formula, symmetry, system, functional, remark, (1+/0) charge transition level above the VBM [eV]
SrB₂Te₄, P2₁/c, native Te interstitial, ML-r2SCAN with HSE06 band edges, further charges may be stable, 0.28
Mg2Si2AsP3, C2, Nb on Si's site, ML-DFT-HSE06, further charges may be stable, 0.86
ordered Mg₀.₅Hg₀.₅Se, P4̄m2, Cr at the Mg position, ML-r2SCAN+rVV10 with HSE06 band edges, further charges may be stable, 0.81
In2GaF5, C2/c, interstitial Ga, ML-r2SCAN+rVV10 with HSE06 band edges, further charges may be stable, 1.97
Ca2Ti3O8, C2/m, interstitial H, ML-DFT-HSE06, further charges may be stable, 3.82
MgCuP, Pnma, interstitial H atom, ML-r2SCAN with HSE06 band edges, further charges may be stable, 0.40
K₂Sr(SeO₄)₂, R3̄m, O-site vacancy, ML-DFT-HSE06, further charges may be stable, 1.50
Ba₂Sc₂Se₅, Pnma, Ba-on-Se antisite defect, ML-r2SCAN with HSE06 band edges, further charges may be stable, 1.93
Ba₂SrTe₃, P3̄m1, native Te interstitial, ML-r2SCAN+rVV10 with HSE06 band edges, further charges may be stable, 0.30
CaGa₂As₂, R3̄m, Se at the As position, ML-DFT-HSE06, further charges may be stable, 0.38
Mg2C, Fm-3m, Fe on Mg's site, ML-r2SCAN with HSE06 band edges, further charges may be stable, 0.86
ordered CdTe₀.₈₇₅Se₀.₁₂₅, F4̄3m, Dy at the Cd position, ML-DFT-HSE06, further charges may be stable; 4f levels left out, 1.41
strontium hydride (SrH₂), Pnma, La at the Sr position, ML-r2SCAN with HSE06 band edges, further charges may be stable, 3.78
ordered Mg₀.₇₅Cd₀.₂₅Se, P4̄3m, Nb at the Mg position, ML-DD-RSH-CAM, further charges may be stable, 2.64
Mg₃GdN₃, P2₁/m, N-site vacancy, ML-DD-RSH-CAM, further charges may be stable, 2.61
HoCuS2, Pnma, Cr on Cu's site, ML-DFT-HSE06, further charges may be stable; 4f levels left out, 0.98
RuS2, Pa-3, N on S's site, ML-DFT-HSE06, further charges may be stable, 0.58
rhodium trifluoride (RhF₃), R3̄c, O at the F position, ML-DFT-HSE06, further charges may be stable, 0.32
La₃AgGeS₇, P6₃, Mg at the La position, ML-DFT-HSE06, further charges may be stable, 0.38
Ba₂Y(CO₃)₂F₃, Pbcn, N at the O position, ML-DD-RSH-CAM, further charges may be stable, 2.87
potassium tetrahydridozincate (K₂ZnH₄), Pnma, H-site vacancy, ML-r2SCAN with HSE06 band edges, further charges may be stable, 3.08
NaInS₂, I4̄2d, native In interstitial, ML-r2SCAN with HSE06 band edges, further charges may be stable, 2.81
ZnAl₂GeN₄, I4̄2m, Sb at the Ge position, ML-r2SCAN with HSE06 band edges, further charges may be stable, 3.66
K₆Si₂O₇, P2₁/c, N at the O position, ML-DFT-HSE06, further charges may be stable, 0.63